Estimates from a network trained on simulations for real and hypothetical materials (not first-principles results)

Cr2K2O8Pb (space group R-3m), (0001) slab, from the bulk band edges by ML-r2SCAN → E_vac − E_VBM 4.9 eV
W3Ni on top of hafnium oxide by ML-r2SCAN (remark: a learned potential made the glass) → work per unit area to separate the interface without relaxation 2.8 J/m^2
a-Si0.55Ca0.35Mg0.1O1.02N0.36 by ML-r2SCAN+rVV10 (remark: a learned potential made the glass) → density 2.9 g/cm3
O4SeY2 (space group Pnma) by ML-r2SCAN (remark: without LO-TO splitting) → highest optical phonon frequency at Γ 744 1/cm
a-(La2O3)0.923(HfO2)0.077 by ML-r2SCAN+rVV10 (remark: a learned potential made the glass) → formation energy -3.7 eV atom⁻¹
SB2 (space group P6/mmm), (21-32) surface by ML-r2SCAN → vacuum work function 4.9 eV
AuBiSn2 (space group Cmcm), (101) slab by an ML model of the study of adsorption in HSE06+D4 (starting from r2SCAN's structures) → energy of adsorption of CO from the D4-corrected HSE06 hybrid functional -0.3 eV
As2GaInSr (space group P63mc), Mn substitutional on Ga by an ML model of the study of a defect (r2SCAN, against HSE06's band edges) (remark: further charges may be stable) → defect formation enthalpy at mid-gap EF under the growth conditions most favourable to the defect 0.1 eV